Surrogate-model predictions for known or invented materials (not calculations).

Crystal & Symmetry & Method & Bulk modulus [GPa] \\
\hline
orthorhombic V$_{4}$N$_{3}$ & Pbam & ML-r2SCAN meta-GGA & 275 \\
monoclinic Ru$_{3}$Co$_{3}$Fe$_{2}$Hf$_{8}$ & Pm & ML-r2SCAN meta-GGA & 167 \\
triclinic C$_{18}$H$_{22}$CoN$_{4}$O$_{16}$ & P$\bar{1}$ & ML-r2SCAN+rVV10 & 25.6 \\
Ni9O13 & Pbcm & ML-r2SCAN+U & 179 \\